Estimates for ideal, clean interfaces

{"formula": "R32 Ni3S2(01-12)/I-42d CuInS2(110) stack", "xc": "estimated r2SCAN+rVV10", "remark": "this method failed a lab check: work of separation", "work of separation per unit area [J m⁻²]": 1.75}
{"formula": "Fm-3m CaTe(100)/Fm-3m NiO(100) stack", "xc": "estimated r2SCAN+rVV10", "work of separation per unit area [J m⁻²]": 0.66}
{"formula": "Fm-3m Cu(111)/P6_3/mmc MoSe2(0001) stack", "xc": "estimated r2SCAN+rVV10", "remark": "this method failed a lab check: work of separation", "work of separation per unit area [J m⁻²]": 0.97}
{"formula": "V(110) on MgWO4(010) (wolframite structure)", "xc": "estimated r2SCAN+rVV10", "remark": "this method failed a lab check: a work of adhesion's change between two substrates", "interface separation energy [J m⁻²]": 2.44}
{"formula": "Pm-3n V3Si(110)/P-3m1 ZrSe2(0001) stack", "xc": "estimated r2SCAN+rVV10", "remark": "this method failed a lab check: work of separation", "work of separation per unit area [J m⁻²]": 2.31}
{"formula": "P6_3/mmc Ti2AlC(0001)/Fm-3m BaS(100) stack", "xc": "estimated r2SCAN+rVV10", "remark": "this method failed a lab check: work of separation", "work of separation per unit area [J m⁻²]": 1.4}
{"formula": "Pm-3m NbIr3(111)/Fm-3m YH2(111) stack", "xc": "estimated r2SCAN+rVV10", "work of separation per unit area [J m⁻²]": 2.96}
{"formula": "I4/mmm In(101)/Fd-3m ZnCr2O4(110) stack", "xc": "estimated r2SCAN+rVV10", "remark": "this method failed a lab check: work of separation", "work of separation per unit area [J m⁻²]": 1.3}
{"formula": "Pm-3m HoHg(110)/F-43m InP(110) stack", "xc": "estimated r2SCAN+rVV10", "remark": "this method failed a lab check: work of separation", "work of separation per unit area [J m⁻²]": 1.73}
{"formula": "Pnnm FeSe2(101)/Ibam SiSe2(110) stack", "xc": "estimated r2SCAN+rVV10", "work of separation per unit area [J m⁻²]": 0.35}
{"formula": "P4/mmm MnIr(110)/Fd-3m La2Zr2O7(110) stack", "xc": "estimated r2SCAN+rVV10", "remark": "this method failed a lab check: work of separation", "work of separation per unit area [J m⁻²]": 1.23}
{"formula": "Pnma Ir2Si(001)/P6_3/mmc AlTi4N3(0001) stack", "xc": "estimated r2SCAN+rVV10", "work of separation per unit area [J m⁻²]": 5.55}
{"formula": "R-3m PtTe(0001)/Cmc2_1 Al4CO4(110) stack", "xc": "estimated r2SCAN+rVV10", "remark": "this method failed a lab check: work of separation", "work of separation per unit area [J m⁻²]": 0.35}
{"formula": "Im-3m Mo(111)/P6/mmm LaGa2(0001) stack", "xc": "estimated r2SCAN+rVV10", "work of separation per unit area [J m⁻²]": 4.21}
{"formula": "P6/mmm NbB2(10-11)/P6_3/mmc Ti2AlN(10-10) stack", "xc": "estimated r2SCAN+rVV10", "work of separation per unit area [J m⁻²]": 1.93}
{"formula": "Fm-3m Ag(100)/Pnma MoGe2(101) stack", "xc": "estimated r2SCAN+rVV10", "work of separation per unit area [J m⁻²]": 2.15}
{"formula": "P4/mmm CuAu(101)/P6/mmm YGa2(0001) stack", "xc": "estimated r2SCAN+rVV10", "work of separation per unit area [J m⁻²]": 2.87}
{"formula": "Fm-3m Cu(100)/Cmcm Zr3AlN(001) stack", "xc": "estimated r2SCAN+rVV10", "work of separation per unit area [J m⁻²]": 3.25}
{"formula": "Cmcm FeAl6(100)/Fm-3m ErSb(100) stack", "xc": "estimated r2SCAN+rVV10", "work of separation per unit area [J m⁻²]": 1.36}
{"formula": "P63/mmc Zr(10-11) on F-43m BeTe(110)", "xc": "estimated r2SCAN+rVV10", "remark": "this method failed a lab check: work of separation", "work of separation per unit area [J m⁻²]": 1.84}
{"formula": "TiAl(101) on ZrSiO4(101) (zircon structure)", "xc": "estimated r2SCAN+rVV10", "remark": "this method failed a lab check: a work of adhesion's change between two substrates", "interface separation energy [J m⁻²]": 1.73}
{"formula": "Fm-3m HfN(100)/Fm-3m CaS(100) stack", "xc": "estimated r2SCAN+rVV10", "remark": "this method failed a lab check: work of separation", "work of separation per unit area [J m⁻²]": 0.71}
{"formula": "P4_2/mnm TaO2(100)/R-3m Y2C(0001) stack", "xc": "estimated r2SCAN+rVV10", "work of separation per unit area [J m⁻²]": 2.41}
{"formula": "P4/mmm CoPt(101) on Cmcm LaRh(111)", "xc": "estimated r2SCAN+rVV10", "work of separation per unit area [J m⁻²]": 3.12}